Estimates, from a fitted model

OK so Sm4PSbO9 (P4_12_12, #92) has an ML-estimated forbidden gap of 3.29 eV.
The standard ML-estimated band gap of Ca2Sc2S5 is 2.78 electron volts.
ML-estimated band gap (MnAsS3): 2.12 electron volts
Right, the ML-estimated band-gap energy of RbGaP2S7 is 2.97 eV.
We study CdGe0.25Si0.75As2, whose ML-estimated band gap is 1.54 eV.
The ML-estimated band gap of Al0.06Ga0.94N has a value of 3.4 eV.
yeah EuScSn2As3Se9 has an ML-estimated band gap of 0.60 eV
Note that the room-temperature ML-estimated band gap of K3In2YO8 is 3.43 eV.